These calculated values have been blurred a little, so none is exact

Within approximate HSE06, N at an interstitial site in the first coordination shell of the B-on-Al substitution in wurtzite AlN is found to have a binding energy evaluated at mid-gap of 1.44 eV.
Within approximate HSE06, germanium at an aluminum site next to a V_O vacancy in alpha-Al2O3 in R-3c (remark: Ge_Al–v_O can rearrange into a lower defect) is found to have a location of ε(-1/-2) above the valence band edge of 6.26 eV.
Interstitial Al atoms in charge state +1 in silicon was studied in approximate HSE06, where its diffusion barrier (at least along [1 0 -1]) equals 1.49 eV.
Al on Si's site next to P on Si's site in hafnon, HfSiO4 was studied in approximate HSE06 (remark: Al_Si–P_Si(-2) has rearranged away from the named sites), where its E(0/-2) − E_VBM equals 6.21 eV.
Migration of interstitial N in MoS2 in P63/mmc (bulk 2H, charge -1) was studied in approximate HSE06, where its kinetic barrier to long-range diffusion (within the (0 0 1) plane) equals 2.8 eV.
Within approximate HSE06, C on the O sublattice adjacent to a single Y atom replacing Hf in monoclinic HfO2 in P21/c is found to have a complex binding energy, C_O(+3) + Y_Hf(-1) → C_O–Y_Hf(+2) of 1.59 eV.
The nearest-neighbour pair of a single Mg atom replacing In and the Ti_In substitutional defect in bixbyite In2O3 in Ia-3 was studied in approximate HSE06, where its charge-conserving binding energy for Mg_In(-1) + Ti_In(+1) → Mg_In–Ti_In(0) equals 0.47 eV.
Within approximate HSE06, substitutional C on the Si sublattice beside substitutional As on the Si sublattice in 4H-SiC is found to have a binding energy (positive if they attract) (As_Si(+1) + C_Si(0) → As_Si–C_Si(+1)) of 0.05 eV.
Within approximate HSE06, substitutional carbon on the oxygen sublattice beside an Al_Ga substitution in β-Ga2O3 is found to have a binding energy (positive if they attract) (Al_Ga(0) + C_O(-2) → Al_Ga–C_O(-2)) of -0.6 eV.
Interstitial Cl atoms [+1] in ZrO2 in P42/nmc (tetragonal) was studied in approximate r2SCAN (remark: r2SCAN's barrier changed by -1.27 eV from the smaller supercell to the larger, so it may not be converged in the cell's size; With this defect the whole of the smaller supercell can distort from the tetragonal structure, and fall in r2SCAN by 1.2 eV), where its rate-limiting migration barrier (within the (0 0 1) plane) equals 1.05 eV.
Within approximate HSE06, a P atom occupying a N site next to a N interstitial in wurtzite GaN (remark: P_N–N_i(+3) has rearranged away from the named sites) is found to have a +3/+1 thermodynamic level below the CBM of 1.52 eV.
Pd_i in the 0 charge state in α-quartz SiO2 was studied in approximate r2SCAN, where its migration barrier (along [0 0 1]) equals 0.44 eV.